{"compound": "Ru", "space_group": "P6_3/mmc", "system": "dilute Sr solute", "method": "ML-DFT (r2SCAN)", "solution enthalpy referenced to the pure solute element [eV]": 4.82}
{"compound": "crystalline Os3Ta/a-ZrO2 stack", "method": "ML-DFT (r2SCAN)", "remark": "a learned potential made the glass; this method failed a lab check", "eWF [eV]": 4.27}
{"compound": "La2YIn3Te6", "space_group": "C2/m", "method": "ML-DFT (r2SCAN)", "compression modulus [GPa]": 28.5}
{"compound": "YBiTe3", "space_group": "R3m", "method": "ML-r2SCAN+rVV10", "αV/3 at 300 K [×10⁻⁶ K⁻¹]": 11.9}
{"compound": "hexagonal WC(10-10)/hexagonal Sr3GaN3(10-11) interface", "method": "ML-r2SCAN+rVV10", "remark": "this method failed a lab check", "work per unit area to separate the interface into two free surfaces [J/m²]": 1.53}
{"compound": "BaBeI4", "space_group": "Pnma", "method": "ML-r2SCAN+rVV10", "electron band mass [mₑ]": 1.18}
{"compound": "Cs2ScF5", "space_group": "P4/mmm", "method": "ML-DFT (r2SCAN)", "electron band mass [mₑ]": 2.8}
{"compound": "ZrReAl2", "space_group": "Pnma", "system": "(100)-oriented surface", "method": "ML-DFT-PBEsol", "E_surf [J/m²]": 2.10}
{"compound": "Li12MnO7", "space_group": "R-3m", "method": "ML-hybrid DFT (HSE06)", "estimated electronic band gap [eV]": 4.34}
{"compound": "Zr6ZnAs2", "space_group": "P-62m", "method": "ML-PBEsol+SOC", "resistivity ρ at 300 K [μΩ-cm]": 53}
{"compound": "Y6Sc2Mg", "space_group": "P42/mnm", "method": "ML-DFT (r2SCAN)", "enthalpy of formation [eV per atom]": 0.05}
{"compound": "Ba4AlMo2Se7", "space_group": "P222_1", "system": "barium-on-selenium antisite defect", "method": "ML-DD-RSH-CAM", "remark": "further charges may be stable", "trap level Et − Ev (0/1−) [eV]": 1.46}
{"compound": "ZrNi on F-terminated diamond(111)", "method": "ML-r2SCAN with HSE06 band edges", "remark": "this method failed a lab check", "n-SBH [eV]": 0.52}
{"compound": "face-centered cubic Pt", "system": "dilute Ga solute", "method": "ML-DFT (r2SCAN)", "solution enthalpy referenced to the pure solute element [eV]": -1.84}
{"compound": "C14H9BrN4O", "space_group": "C2/m", "method": "ML-r2SCAN+rVV10", "effective hole mass [mₑ]": 5.8}
{"compound": "Ga", "space_group": "I4/mmm", "system": "dilute Co solute", "method": "ML-DFT (r2SCAN)", "solution enthalpy referenced to the pure solute element [eV]": 0.36}
{"compound": "B2Pt2PbO9", "space_group": "Pm-3m", "method": "ML-DFT (r2SCAN)", "effective hole mass [mₑ]": 2.45}
{"compound": "LiOBr", "space_group": "P4/nmm", "method": "ML-r2SCAN+rVV10", "remark": "without LO-TO splitting", "top zone-centre optical mode [1/cm]": 891}
{"compound": "As20Ge51Se29 glass", "method": "ML-r2SCAN+rVV10", "remark": "a learned potential made the glass", "volumetric mass density [g/cm^3]": 4.91}
{"compound": "1L-phosphorene on a Co(10-10) electrode", "method": "ML-r2SCAN+rVV10", "unrelaxed work of separation W_sep [J/m²]": 3.82}
{"compound": "SrGa6Si4", "space_group": "I-42m", "method": "ML-DFT (r2SCAN)", "ħω_p [eV]": 3.36}
{"compound": "face-centered tetragonal In", "system": "dilute Sb solute", "method": "ML-DFT (r2SCAN)", "solution enthalpy referenced to the pure solute element [eV]": 0.38}
{"compound": "Mg2Al4ZnNi4", "space_group": "R3", "method": "ML-DFT-PBEsol", "compression modulus [GPa]": 115}
{"compound": "Zr5AsN4", "space_group": "I4/m", "method": "ML-DFT (r2SCAN)", "αV/3 at 300 K [×10⁻⁶ K⁻¹]": 7.6}